{"compound": "SrAu3", "space_group": "P6_3/mmc, hexagonal", "method": "ML-r²SCAN", "bandwidth of hyperbolic dispersion [eV]": 0.000}
{"compound": "Zr4PdPt", "space_group": "Cmmm, orthorhombic", "method": "ML-r²SCAN", "bandwidth of hyperbolic dispersion [eV]": 0.000}
{"compound": "Nb3Mo3AlSi", "space_group": "R3", "method": "ML-r²SCAN", "bandwidth of hyperbolic dispersion [eV]": 0.000}
{"compound": "SrAs10Au2", "space_group": "Fmmm, orthorhombic", "method": "ML-r²SCAN", "bandwidth of hyperbolic dispersion [eV]": 0.001}
{"compound": "SrAg8Al4", "space_group": "I4/mmm, tetragonal", "method": "ML-r²SCAN", "bandwidth of hyperbolic dispersion [eV]": 0.000}
{"compound": "VCo2Ir", "space_group": "P1, triclinic", "method": "ML-r²SCAN", "bandwidth of hyperbolic dispersion [eV]": 0.000}
{"compound": "Ba2ScPd3Si4", "space_group": "P-4m2, tetragonal", "method": "ML-r²SCAN", "bandwidth of hyperbolic dispersion [eV]": 0.000}
{"compound": "HfRhZn2", "space_group": "Pmmn", "method": "ML-r²SCAN", "bandwidth of hyperbolic dispersion [eV]": 0.000}
{"compound": "Sr4HfTi3Au3", "space_group": "Amm2, orthorhombic", "method": "ML-r²SCAN", "bandwidth of hyperbolic dispersion [eV]": 0.000}
{"compound": "Nb5Co4Cu", "space_group": "P4/mmm, tetragonal", "method": "ML-r²SCAN", "bandwidth of hyperbolic dispersion [eV]": 0.000}
{"compound": "Hf2Zn6Fe9Ge3Rh12", "space_group": "Pnma", "method": "ML-r²SCAN", "bandwidth of hyperbolic dispersion [eV]": 0.000}
{"compound": "Sc2Cd3In3", "space_group": "Pmmm, orthorhombic", "method": "ML-r²SCAN", "bandwidth of hyperbolic dispersion [eV]": 0.000}
{"compound": "Ca3Rh2Pd9", "space_group": "Immm, orthorhombic", "method": "ML-r²SCAN", "bandwidth of hyperbolic dispersion [eV]": 0.000}
{"compound": "VFe12Ge3", "space_group": "P4/mmm", "method": "ML-r²SCAN", "bandwidth of hyperbolic dispersion [eV]": 0.000}
{"compound": "Sr2Ga2Sn2O", "space_group": "I4/mmm, tetragonal", "method": "ML-r²SCAN", "bandwidth of hyperbolic dispersion [eV]": 0.001}
{"compound": "Pd5GeBi", "space_group": "P4/mmm, tetragonal", "method": "ML-r²SCAN", "bandwidth of hyperbolic dispersion [eV]": 0.000}
{"compound": "LaMg4Pd2", "space_group": "P4_2/mnm, tetragonal", "method": "ML-r²SCAN", "bandwidth of hyperbolic dispersion [eV]": 0.000}
{"compound": "Ag2Zn7Ga2", "space_group": "I-4m2", "method": "ML-r²SCAN", "bandwidth of hyperbolic dispersion [eV]": 0.000}
{"compound": "InNb3S6", "space_group": "P6_322, hexagonal", "method": "ML-r²SCAN", "bandwidth of hyperbolic dispersion [eV]": 0.104}
{"compound": "La2Co4Ge3Ru", "space_group": "P-4m2, tetragonal", "method": "ML-r²SCAN", "bandwidth of hyperbolic dispersion [eV]": 0.000}
{"compound": "TiNi3", "space_group": "Pmmn", "method": "ML-r²SCAN", "bandwidth of hyperbolic dispersion [eV]": 0.000}
{"compound": "CeRhIn4Sb", "space_group": "P4/mmm, tetragonal", "method": "ML-r2SCAN+rVV10", "bandwidth of hyperbolic dispersion [eV]": 0.000}
{"compound": "ZrAlCo", "space_group": "Fddd, orthorhombic", "method": "ML-r²SCAN", "bandwidth of hyperbolic dispersion [eV]": 0.000}
{"compound": "Pd8Bi", "space_group": "I4/mmm, tetragonal", "method": "ML-r²SCAN", "bandwidth of hyperbolic dispersion [eV]": 0.000}
{"compound": "ScHfTiBi", "space_group": "P4mm, tetragonal", "method": "ML-r²SCAN", "bandwidth of hyperbolic dispersion [eV]": 0.000}
{"compound": "Hf5Sb", "space_group": "Cmmm, orthorhombic", "method": "ML-r²SCAN", "bandwidth of hyperbolic dispersion [eV]": 0.000}
{"compound": "Ca2LaTi", "space_group": "P4mm, tetragonal", "method": "ML-r²SCAN", "bandwidth of hyperbolic dispersion [eV]": 0.000}
{"compound": "Mg8ZnIn3", "space_group": "R3m, rhombohedral", "method": "ML-r²SCAN", "bandwidth of hyperbolic dispersion [eV]": 0.000}
{"compound": "Hf3NbMn8", "space_group": "P4_1, tetragonal", "method": "ML-r²SCAN", "bandwidth of hyperbolic dispersion [eV]": 0.000}
{"compound": "Ta4Al2CN", "space_group": "P-3m1, trigonal", "method": "ML-r²SCAN", "bandwidth of hyperbolic dispersion [eV]": 0.000}
{"compound": "SrCoSi", "space_group": "P4/nmm", "method": "ML-r²SCAN", "bandwidth of hyperbolic dispersion [eV]": 0.000}
{"compound": "Mg2In3Ga4", "space_group": "P-1, triclinic", "method": "ML-r²SCAN", "bandwidth of hyperbolic dispersion [eV]": 0.000}